Provenance: each value below was estimated by a machine-learned model emulating the named method, and none was calculated or measured. Some random noise has been added.

For copper at an interstitial site at the interface of Si (001) with an overlayer of Yb (fcc) (remark: an idealized interface), the segregation energy (energy change on moving the dopant from inside the semiconductor to its most stable interface site) at the ML-predicted r2SCAN meta-GGA level of theory is -1.63 eV.
The dopant segregation energy (positive if the dopant prefers the semiconductor interior to every interface site) for a single aluminum atom replacing Si placed at the a-SnO2-on-Si (001) interface (remark: an idealized interface; a learned potential made the glass), according to ML-predicted r2SCAN meta-GGA, is -1.21 eV.
As for substitutional antimony at the interface that Si (001) forms with Cd (remark: an idealized interface), the segregation energy (energy change on moving the dopant from inside the semiconductor to its most stable interface site) with ML-predicted r2SCAN meta-GGA comes out at -1.4 eV.
Result for substitutional bismuth at the ScIr2/SiGe (110) interface (remark: an idealized interface), ML-predicted r2SCAN meta-GGA level, interfacial dopant segregation energy: about -1.0 eV.
For tin substituting for Ge where Hf3Si2 meets Ge (111) (remark: an idealized interface), the interface segregation energy (referenced to the dopant inside the semiconductor, negative if the best interface site attracts it) expected from ML-predicted r2SCAN meta-GGA is about -0.5 eV.
Method: ML-predicted r2SCAN meta-GGA; property: best-site segregation energy; structure: substitutional sulfur on the Si site at the interface of Si (001) with an overlayer of PtZn (relaxed from COD 1522602) (remark: an idealized interface); value: -2.1 eV.
In the ML-predicted r2SCAN meta-GGA description of an extra tantalum atom between lattice sites located at the Ge (111)/HfC boundary (remark: an idealized interface), the dopant segregation energy (best interface site relative to the semiconductor interior, negative if the interface is preferred) is -3.37 eV.
Turning to carbon occupying one Si site placed at the PdGa (relaxed from COD 8103055)-on-Si (001) interface (remark: an idealized interface), the ML-predicted r2SCAN meta-GGA dopant segregation energy amounts to -0.2 eV.
System: interstitial boron in the interfacial region of a-HfSiO4/Si (001) (remark: an idealized interface; a learned potential made the glass); functional: ML-predicted r2SCAN meta-GGA; dopant segregation energy (positive if the dopant prefers the semiconductor interior to every interface site): -0.9 eV.
